{"compound": "Ir2TaW", "space_group": "P4/mmm", "method": "ML-DFT-r2SCAN", "modulus of rigidity (G) [GPa]": 162}
{"compound": "GaPOS3", "space_group": "P1", "method": "ML-r2SCANh", "high-frequency relative permittivity": 4.23}
{"compound": "amorphous silicon titanium zirconium oxide (Ti/(Si+Ti+Zr) = 0.27, Zr/(Si+Ti+Zr) = 0.09)", "method": "ML-r2SCAN+rVV10", "remark": "a learned potential made the glass", "mass per unit volume [g cm⁻³]": 2.77}
{"compound": "ZrOS (110)/YPtSb (110) junction, fit 3", "method": "ML-r2SCAN+rVV10", "remark": "this method failed a lab check", "work of separation W_sep [J m⁻²]": 1.30}
{"compound": "Tl4MgI6", "space_group": "P4/mnc", "method": "ML-r2SCAN and r2SCAN+rVV10", "high-frequency relative permittivity": 5.70}
{"compound": "Ir5Gd10Ca18", "space_group": "Pm-3m", "system": "(111) face", "method": "ML-RPBE", "energy of chlorine adsorption with the revised Perdew–Burke–Ernzerhof (RPBE) functional [eV]": -2.87}
{"compound": "Cu (111)/CdO (100)", "method": "ML-r2SCAN+rVV10 with HSE06 band edges", "remark": "this method failed a lab check", "n-type Schottky barrier [eV]": -0.86}
{"compound": "ZrRh3 on AlGaN2(0001)", "method": "ML-DFT-r2SCAN", "interface energy E_int [J m⁻²]": 1.33}
{"compound": "Cu (001) coating on Sr-ended SrZrO3 (010)", "method": "ML-r2SCAN+rVV10 with HSE06 band edges", "n-type Schottky barrier [eV]": 1.88}
{"compound": "1L MoSSe (Se side down)/PdBi2 interface", "method": "ML-r2SCAN+rVV10", "unrelaxed work of separation W_sep [J m⁻²]": 0.35}
{"compound": "Ba3MgOP2", "space_group": "P4/mmm", "system": "(110) surface", "method": "ML-DFT-r2SCAN", "γ_surf [J m⁻²]": 0.51}
{"compound": "chalcopyrite SnMgSb2", "system": "Li incorporated on the Mg sublattice (LiMg)", "method": "ML-DFT-HSE06", "remark": "further charges may be stable", "(0/-1) thermodynamic transition level above the valence band edge [eV]": 0.01}
{"compound": "Sr0.5Ca0.5TiO3/LaScO3 heterojunction, strained to KNbO3 (001)", "method": "an ML model of a dielectric-dependent hybrid with spin–orbit coupling", "remark": "this method failed a lab check", "VBO (Sr0.5Ca0.5TiO3 − LaScO3) [eV]": 0.19}
{"compound": "1L SnSe/TiN (100) interface", "method": "ML-r2SCAN+rVV10", "unrelaxed work of separation W_sep [J m⁻²]": 0.79}
{"compound": "Bi2LuO4Cl", "space_group": "Cc", "system": "at 300 K", "method": "ML-DFT-r2SCAN", "kL (no isotope scattering) [W m-1 K-1]": 3.6}
{"compound": "1L BiOCl/HfN (100) interface", "method": "ML-r2SCAN+rVV10 with HSE06 band edges", "remark": "this method failed a lab check", "n-type Schottky barrier [eV]": -0.78}